Rough figures, taken from calculations and perturbed at random

| formula | system | method | remark | binding energy of the complex (C_O^•••••• + Ga_Al^× -> (C_O-Ga_Al)^••••••, isolated defects minus complex) [eV] |
|---|---|---|---|---|
| sapphire (Al2O3) | carbon-gallium pair (C_O–Ga_Al) | approximate HSE | C_O–Ga_Al(+6) may not be converged; C_O(+6) may not be converged | -0.02 |